Machine-learning estimates, not calculations

| Compound | Space group | Case | Theory | Binding energy of the complex (positive = bound) for Cu_Hf⁻³ + Hf_O⁻² -> (Cu_Hf-Hf_O)⁻⁵ [eV] |
|---|---|---|---|---|
| HfO₂ | Pca2₁, #29 | Hf_O-Cu_Hf | surrogate hybrid DFT (HSE06) | 0.86 |